Estimated by a model fitted to DFT

estimated HSE run on α-Al2O3 (space group R-3c), C on O's site next to interstitial Cu (remark: shallow levels aren't counted) finished: transition level (+3/+1) above Ev = 2.27 eV
ML-predicted HSE run on HfZrO₄ (HZO) (space group Pc), substitutional calcium on the zirconium site paired with substitutional titanium on the zirconium site (Ca_Zr–Ti_Zr), alloy with ordered site occupancy (remark: shallow levels aren't counted) finished: donor level (+1/0) above Ev = 0.57 eV
estimated HSE run on sinoite (disilicon dinitride oxide), substitutional iron on the silicon site paired with substitutional sulfur on the oxygen site (Fe_Si–S_O) (remark: shallow levels aren't counted) finished: donor level (+1/0) above Ev = 1.21 eV
surrogate HSE run on C (carbon) (space group Fd3̄m), substitutional sulfur paired with sodium at an interstitial site (S_C–Naᵢ) (remark: shallow levels aren't counted) finished: donor level (+1/0) above Ev = 3.59 eV